Throughout this document, values are a machine-learned model's estimates of what the named functional would produce, not calculations or measurements. Some random noise has been added.

For reference, the estimated r2SCAN relaxed separation work for the CuZn(110)-on-Mo2C(111) (ζ-Fe2N structure) interface carrying 1.1e15 atoms/cm² of P (remark: not checked against measurements) is 1.1 J/m2.
The estimated r2SCAN+rVV10 result for the work of separation (relaxed separated slabs minus the joined interface, per unit area, with the impurity on its preferred side) of Ru(0001) on B-type pentoxide-type Nb2O5(111) with S at an areal density of 11.9 nm^-2 between them (remark: this method failed a lab check: a work of adhesion's change between two substrates) is 0.45 J/m2.
Evaluating the work of separation (relaxed, with the impurity staying on whichever surface gives the lower energy) for Cu(001) deposited over Mn at 4.6 atoms per nm² on baddeleyite-type HfO2(-111) (remark: this method failed a lab check: a work of adhesion's change between two substrates) with estimated r2SCAN+rVV10 gives 1.6 J/m².
In estimated r2SCAN+rVV10, the work of separation (relaxed, with the impurity staying on whichever surface gives the lower energy) associated with the interface between Sn(100) and W-ended tungsten carbide-type WC(0001) containing 2.3 atoms of F per square nanometre (remark: this method has passed no lab check, and failed one on pairs that react) is about 2.4 J/m2.
Using estimated r2SCAN+rVV10, we find that the relaxed adhesion energy (work per area to split the interface, minimized over which surface keeps the impurity) for a film of W(110) on NbN(110) (rock salt structure) with an amount of H equivalent to 2/3 ML at the interface (remark: this method has passed no lab check, and failed one on pairs that react) is 3.0 J/m2.
This section concerns an overlayer of Sn(100) on lithiophosphate-type Li3PO4(110) with Cr at a coverage of 0.92 ML at the buried interface (remark: not checked against measurements), whose film-substrate work of separation (including relaxation, with the impurity remaining on the surface where it is more stable) in estimated r2SCAN is 0.52 J/m².
